None of the values below was calculated or measured; each is a machine-learned estimate of what the named method would yield. Some random noise has been added.

Within the estimated hybrid DFT (HSE06) approximation, the complex binding energy (positive = bound) for neutral pair from neutral constituents for Fe at an interstitial site complexed with substitutional C on the Ge site in α-quartz germanium dioxide takes the value about 1.38 eV.
Within the estimated DFT (r2SCAN) approximation, the segregation energy (minimum dopant energy over interface sites minus its energy within the semiconductor) for the LaIr2/Si(110) interface with interstitial Co (remark: an idealized interface) takes the value about -2.6 eV.
Based on estimated DFT (r2SCAN), the film-substrate work of separation (including relaxation, with the impurity remaining on the surface where it is more stable) for the Ag(111)-on-Ta-ended TaN(10-11) (tungsten carbide structure) interface carrying an amount of B equivalent to 0.62 ML (remark: not checked against measurements) is estimated at 1.87 J/m^2.
[estimated hybrid DFT (HSE06)] The total binding energy (energy released on assembling the neutral cluster from isolated neutral defects) for a dopant-vacancy complex of composition As3TeV in diamond-cubic Ge (Fd-3m) is 6.8 eV.
We report the estimated hybrid DFT (HSE06) pair binding energy (> 0 is attractive) for neutral pair from neutral constituents for the Sb_P–H_P complex in zinc-blende InP (#216) as 0.40 eV.
Note on B-ended MgB2(0001) (aluminium diboride structure) coated with TiN(001), with O at a dose of 9.2e14 cm^-2 at the boundary (remark: this method has passed no lab check, and failed one on pairs that react): interfacial work of separation (both surfaces relaxed, impurity retained by the one that binds it more strongly) with estimated r2SCAN+rVV10 is 1.5 J/m^2.
For a manganese–gallium defect pair (Mn_i–Ga_Ge) in zinc-blende Si0.5Ge0.5 (F-43m, No. 216, an ordered alloy), estimated hybrid DFT (HSE06) gives the complex binding energy (neutral pair from neutral constituents, positive means attraction) as 1.3 eV.
Estimated hybrid DFT (HSE06) E_bind for neutral defects (positive means attraction) for P on O's site next to interstitial Co in rutile TiO2 (P42/mnm): 1.36 eV.
Applied to the Au(001)-on-IrO2(101) (rutile structure) interface carrying 9.2 atoms of H per square nanometre (remark: this method has passed no lab check, and failed one on pairs that react), estimated r2SCAN+rVV10 gives the relaxed work of separation as about 1.00 J/m^2.
The segregation energy (energy change on moving the dopant from inside the semiconductor to its most stable interface site) obtained with estimated DFT (r2SCAN) for Be substituting for Si at the interface of Si(100) with an overlayer of TiNi2Ga (remark: an idealized interface) is -2.02 eV.
Note that the estimated hybrid DFT (HSE06) binding energy of the complex (positive if bound) for neutral defects for a defect pair of substitutional vanadium on the Ga site and an Al interstitial in gallium phosphide is about 2.02 eV.
The estimated DFT (r2SCAN) result for the relaxed separation energy per unit area of the Pd(111)/MgAl2O4(001) (spinel structure) interface after the addition of 12.3 F atoms per square nanometre (remark: not checked against measurements) is about 0.8 J/m^2.
Within the estimated r2SCAN+rVV10 approximation, the work of adhesion (energy per area to part the interface into relaxed surfaces, leaving the impurity where the energy is lower) for Ga2O3(100) (β-gallia structure) covered first with O at an areal density of 2.8 nm^-2 and then with Pt(111) (remark: this method failed a lab check: a work of adhesion's change between two substrates) takes the value about 0.44 J/m^2.
